# Neural-network predictions for real and hypothetical materials

Formula & Space group & Method & Rigidity modulus [GPa] \\
\hline
orthorhombic Ni$_8$AlGe$_2$ (nickel aluminum germanide) & Immm, no. 71 & ML-DFT-r2SCAN & 75 \\
hexagonal intermetallic Lu$_3$CoMoRh & P6$_3$/mmc, no. 194 & ML-DFT-r2SCAN & 41 \\
tetragonal BaLaSbO$_5$ & I4/mmm, no. 139 & ML-DFT-r2SCAN & 59 \\
Li2ScGa & Fm-3m & ML-DFT-PBEsol & 38 \\
tetragonal CaZrNi$_3$P$_5$Ir$_3$ & I4$_1$/a, no. 88 & ML-DFT-r2SCAN & 70 \\
cubic BiIrO$_3$ (bismuth iridium oxide) & Pn$\bar{3}$, no. 201 & ML-r2SCAN+rVV10 & 57 \\
orthorhombic Zr$_5$Ni$_6$Ge$_6$ (zirconium nickel germanide) & Pnnm, no. 58 & ML-DFT-r2SCAN & 90 \\
hexagonal Cs$_6$ReP$_4$ (cesium rhenium phosphide) & P6$_3$mc, no. 186 & ML-r2SCAN+rVV10 & 8 \\
orthorhombic Ti$_3$IrB$_4$ (titanium iridium boride) & Pmmm, no. 47 & ML-DFT-r2SCAN & 189 \\
orthorhombic YZr$_2$N$_3$ (yttrium zirconium nitride) & Immm, no. 71 & ML-DFT-r2SCAN & 156 \\
tetragonal CsIn$_2$AsSe$_2$ & P$\bar{4}$m2, no. 115 & ML-r2SCAN+rVV10 & 18 \\
tetragonal SrRhZnGe$_2$ (strontium rhodium zinc germanide) & I$\bar{4}$m2, no. 119 & ML-DFT-r2SCAN & 37 \\